Estimates, from a fitted model

For each compound: ML-estimated band gap [electron-volts]; ML-estimated Young's modulus [GPa]
PtSe: 0.76 72
ErCr0.96B0.04O3: 3.27 263
Li1.84Cs0.16Se: 3.61 51
K1.97Rb0.03NbCuS4: 2.78 25.6
Na0.04Li0.96I (space group Fm-3m): 5.95 28.5
K0.5Ge0.94Si0.06Pb1.75S4: 2.11 36.9
K2Nd2Si3O10: 6.06 97
MgAl2Se4: 3.46 58